Machine-learning estimates, not calculations

{"formula": "wurtzite-stannite Cu2MgSiS4(010)/emplectite BiCuS2(001)", "xc": "surrogate r2SCAN+rVV10", "work of separation (WoS) [J m⁻²]": 0.8}